AlP(001) with a V3B2 overlayer
functional: ML-r2SCAN with HSE06 band edges
remark: this method failed a lab check
electron barrier: 0.6 eV

HfNi2Si2 on ZnO(000-1)
functional: ML-r2SCAN with HSE06 band edges
remark: this method failed a lab check
electron barrier: -0.2 eV

AlGaN2(0001) with a Hf3Ge2 overlayer
functional: ML-r2SCAN with HSE06 band edges
remark: this method failed a lab check
electron barrier: 0.9 eV

diamond(100) with an Er5Ga3 overlayer
functional: ML-r2SCAN with HSE06 band edges
remark: this method failed a lab check; 4f levels left out
electron barrier: 4.3 eV

ScPt3 on InAlAs2(110)
functional: ML-r2SCAN with HSE06 band edges
remark: this method failed a lab check
electron barrier: 0.5 eV

CdTe(001) with a Ni5Ga3 overlayer
functional: ML-r2SCAN with HSE06 band edges
remark: this method failed a lab check
electron barrier: 0.4 eV

SiGe(110) with a ZrGe overlayer
functional: ML-r2SCAN with HSE06 band edges
remark: this method failed a lab check
electron barrier: 0.6 eV

Ni3Si on InGaP2(110)
functional: ML-r2SCAN with HSE06 band edges
remark: this method failed a lab check
electron barrier: 0.8 eV

InAlAs2(001) with a TaS2 overlayer
functional: ML-r2SCAN with HSE06 band edges
remark: this method failed a lab check
electron barrier: 0.6 eV

CdSe(0001) with a Zr2Pd overlayer
functional: ML-r2SCAN with HSE06 band edges
remark: this method failed a lab check
electron barrier: -0.5 eV

InAlP2(001) with a HfW2 overlayer
functional: ML-r2SCAN with HSE06 band edges
remark: this method failed a lab check
electron barrier: 1.0 eV

ZrNi3 on AlN(000-1)
functional: ML-r2SCAN with HSE06 band edges
remark: this method failed a lab check
electron barrier: 2.4 eV

RhTe on AlGaN2(0001)
functional: ML-r2SCAN with HSE06 band edges
remark: this method failed a lab check
electron barrier: 1.0 eV

AlGaN2(10-10) with a NiAs overlayer
functional: ML-r2SCAN with HSE06 band edges
remark: this method failed a lab check
electron barrier: 1.9 eV

InGaP2(001) with a TiAl3 overlayer
functional: ML-r2SCAN with HSE06 band edges
remark: this method failed a lab check
electron barrier: 0.6 eV

c-BN(110) with a VRh3 overlayer
functional: ML-r2SCAN with HSE06 band edges
remark: this method failed a lab check
electron barrier: 3.1 eV

β-Ga2O3(100) with a Ta overlayer
functional: ML-r2SCAN with HSE06 band edges
remark: this method failed a lab check
electron barrier: 0.2 eV

c-BN(110) with a RuSb overlayer
functional: ML-r2SCAN with HSE06 band edges
remark: this method failed a lab check
electron barrier: 3.0 eV

Nb3Pt on O-terminated diamond(110)
functional: ML-r2SCAN with HSE06 band edges
remark: this method failed a lab check
electron barrier: 3.3 eV

Ga2AsP(110) with a ScCo overlayer
functional: ML-r2SCAN with HSE06 band edges
remark: this method failed a lab check
electron barrier: 0.8 eV

PdTe2 on β-Ga2O3(100)
functional: ML-r2SCAN with HSE06 band edges
remark: this method failed a lab check
electron barrier: 1.1 eV

Si(111) with a Nb2Se3 overlayer, with segregated H
functional: ML-r2SCAN with HSE06 band edges
remark: this method failed a lab check
electron barrier: 0.4 eV

InGaP2(110) with a Ti2Cu3 overlayer
functional: ML-r2SCAN with HSE06 band edges
remark: this method failed a lab check
electron barrier: 0.8 eV

Ge(111) with a Pd2As overlayer
functional: ML-r2SCAN with HSE06 band edges
remark: this method failed a lab check
electron barrier: 0.6 eV

CrB2 on diamond(111)
functional: ML-r2SCAN with HSE06 band edges
remark: this method failed a lab check
electron barrier: 4.4 eV

Zr3In on ZnO(000-1)
functional: ML-r2SCAN with HSE06 band edges
remark: this method failed a lab check
electron barrier: -0.1 eV

TaC on β-Ga2O3(001)
functional: ML-r2SCAN with HSE06 band edges
remark: this method failed a lab check
electron barrier: 0.0 eV

Sc2Pt on Ga2AsSb(110)
functional: ML-r2SCAN with HSE06 band edges
remark: this method failed a lab check
electron barrier: 0.0 eV

AlGaN2(000-1) with a RuB2 overlayer
functional: ML-r2SCAN with HSE06 band edges
remark: this method failed a lab check
electron barrier: 1.2 eV

ZnO(10-10) with a Ni2Ge overlayer
functional: ML-r2SCAN with HSE06 band edges
remark: this method failed a lab check
electron barrier: 0.1 eV

N-terminated diamond(100) with an AuSn overlayer
functional: ML-r2SCAN with HSE06 band edges
remark: this method failed a lab check
electron barrier: 3.3 eV

ZnO(000-1) with a VAu2 overlayer
functional: ML-r2SCAN with HSE06 band edges
remark: this method failed a lab check
electron barrier: 0.4 eV